These calculated values have been blurred a little, so none is exact

Si, Zn–B defect pair (ZnSi–BSi) by approximate HSE06 => pairing energy for Fermi level in the middle of the gap (> 0 is attractive) 0.1 eV
4H-SiC (P63mc), P on C's site next to interstitial N by approximate HSE06 (remark: N_i can rearrange into a lower defect) => pairing energy for Fermi level in the middle of the gap (> 0 is attractive) 0.03 eV
monoclinic HfO₂, W–C defect pair (WHf–CO) by approximate HSE06 (remark: C_O–W_Hf can rearrange into a lower defect) => pairing energy for C_{O}′′ + W_{Hf}′ -> (C_{O}–W_{Hf})′′′ (> 0 is attractive) -0.08 eV
HfO₄Zr (Pc), W–La defect pair (WHf–LaZr), an ordered alloy by approximate HSE06 => pairing energy for La_{Zr}′ + W_{Hf}• -> (La_{Zr}–W_{Hf})× (> 0 is attractive) 0.6 eV
beta-Si3N4 (P63/m), interstitial H next to interstitial H by approximate HSE06 => pairing energy for neutral defects (> 0 is attractive) 4.22 eV
baddeleyite (O₂Zr), O–Ti defect pair (Oᵢ–Ti_{Zr}) by approximate HSE06 (remark: the host may rearrange around Ti_Zr–O_i(-3)) => pairing energy for Ti_{Zr}′ + Oᵢ′′ -> (Ti_{Zr}–Oᵢ)′′′ (> 0 is attractive) -0.3 eV
monoclinic Ga₂O₃, vacancy–F defect pair (VGa–FO) by approximate HSE06 (remark: v_Ga can rearrange into a lower defect) => pairing energy for neutral defects (> 0 is attractive) 3.75 eV
quartz (O₂Si) (P3₂21), Ga–Ga defect pair (GaSi–GaSi) by approximate HSE06 => pairing energy for Ga_{Si}′ + Ga_{Si}′ -> (Ga_{Si}–Ga_{Si})′′ (> 0 is attractive) -1.11 eV
OZn, S–Ga defect pair (SO–GaZn) by approximate HSE06 => pairing energy for neutral defects (> 0 is attractive) -0.59 eV
sapphire (Al₂O₃), H–Ga defect pair (Hᵢ–Ga_{Al}) by approximate HSE06 => pairing energy for Ga_{Al}× + Hᵢ• -> (Ga_{Al}–Hᵢ)• (> 0 is attractive) -0.37 eV
HfO₄Si (I4₁/amd), Si–N defect pair (SiHf–NO) by approximate HSE06 => pairing energy for N_{O}′ + Si_{Hf}′ -> (N_{O}–Si_{Hf})′′ (> 0 is attractive) 0.49 eV
2H-WSe2 (P63/mmc), vacancy of Se next to interstitial H by approximate HSE06 => pairing energy for V_{Se}′ + Hᵢ× -> (V_{Se}–Hᵢ)′ (> 0 is attractive) 1.84 eV